Calculated results with some random noise added

According to approximate HSE06, the V_O-V_O pair in α-quartz SiO2 has a neutral-state association energy of 0.04 eV.